Estimated by a model fitted to DFT

1. hexagonal CaAgAs(10$\bar{1}$0)/orthorhombic AlTaO$_4$(001): ML-r2SCAN+rVV10 work of separation W$_{sep}$ 0.98 J m⁻²
2. monoclinic LaTaO$_4$(001)/orthorhombic La$_3$TaO$_7$(001): ML-r2SCAN+rVV10 work of separation W$_{sep}$ 1.83 J m⁻²
3. α-Pt$_2$Si(101)/hexagonal VB$_2$(10$\bar{1}$1): ML-r2SCAN+rVV10 work of separation W$_{sep}$ 2.41 J m⁻²
4. Nb(110) bonded to zinc blende-type SiC(110): ML-r2SCAN+rVV10 (remark: this method failed its lab check) work of separation W$_{sep}$ 3.94 J m⁻²
5. cubic AcH$_2$(111)/cubic InAs(111)A: ML-r2SCAN+rVV10 (remark: this method failed a lab check: work of separation) work of separation W$_{sep}$ 1.31 J m⁻²
6. C49 ZrSi$_2$(001)/cubic Laves phase YNi$_2$(100): ML-r2SCAN+rVV10 work of separation W$_{sep}$ 3.25 J m⁻²
7. rhombohedral Sb(0001)/cubic LaRh$_2$(100): ML-r2SCAN+rVV10 work of separation W$_{sep}$ 2.23 J m⁻²
8. R-3m RbTmO2(0001) on Cmc21 BaMgF4(010): ML-r2SCAN+rVV10 work of separation W$_{sep}$ 0.29 J m⁻²